Surrogate-model predictions

At the ML-r2SCAN+rVV10 level, a film of tetragonal YB$_4$(110) on cubic SrMg(111) shows an interface separation energy of 2.7 J m-2.
According to ML-r2SCAN+rVV10, a film of L12 ScRh$_3$(110) on orthorhombic BaAu$_2$P$_4$(001) (remark: this method failed a lab check: work of separation) has an interface separation energy of 3.7 J m-2.
According to ML-r2SCAN+rVV10, a film of hexagonal Hf(0001) on β-Ta$_2$N(0001) has an interface separation energy of 6.1 J m-2.
According to ML-r2SCAN+rVV10, I-43d Y2C3(100) on Pm-3m TmAu(100) has an interface separation energy of 2.7 J m-2.
At the ML-r2SCAN+rVV10 level, a film of tetragonal TmOI(001) on monoclinic XeF$_4$(10-2) shows an interface separation energy of 0.2 J m-2.
At the ML-r2SCAN+rVV10 level, a film of rhombohedral Sb(01-15) on monoclinic AlNbO$_4$(001) (remark: this method failed a lab check: work of separation) shows an interface separation energy of 0.2 J m-2.
At the ML-r2SCAN+rVV10 level, a film of B2 NdHg(100) on tetragonal Ti$_5$Se$_4$(110) shows an interface separation energy of 1.7 J m-2.
At the ML-r2SCAN+rVV10 level, a film of TaN(10-10) (P-6m2) on FeB-type ZrGe(001) shows an interface separation energy of 1.6 J m-2.
At the ML-r2SCAN+rVV10 level, a film of orthorhombic PtGe$_2$(101) on monoclinic ZrSe$_3$(001) (remark: this method failed a lab check: work of separation) shows an interface separation energy of 0.6 J m-2.
According to ML-r2SCAN+rVV10, a film of orthorhombic Sc$_2$S$_3$(001) on cubic Ag$_2$MoO$_4$(110) has an interface separation energy of 1.1 J m-2.
At the ML-r2SCAN+rVV10 level, a film of monoclinic V$_2$O$_5$(001) on trigonal Hf$_2$N$_2$S(0001) shows an interface separation energy of 0.8 J m-2.
According to ML-r2SCAN+rVV10, Ce(111) on Ga2O3(100) (β-gallia structure) (remark: this method failed a lab check: a work of adhesion's change between two substrates) has a work of interfacial separation per unit area of 1.5 J m-2.
According to ML-r2SCAN+rVV10, a film of hexagonal Zr(10-10) on cubic Cu$_3$Au(100) has an interface separation energy of 3.6 J m-2.
According to ML-r2SCAN+rVV10, the Tl(0001)/Si-terminated W5Si3-type W$_5$Si$_3$(110) interface (remark: this method has passed no lab check, and failed one on pairs that react) has a work of interfacial separation per unit area of 1.2 J m-2.
According to ML-r2SCAN+rVV10, Fm-3m Fe3Si(110) on R3c BiFeO3(11-20) (remark: this method failed a lab check: work of separation) has an interface separation energy of 2.1 J m-2.
According to ML-r2SCAN+rVV10, a film of cubic LaH$_2$(111) on hexagonal InGaO$_3$(10-10) (remark: this method failed a lab check: work of separation) has an interface separation energy of 1.8 J m-2.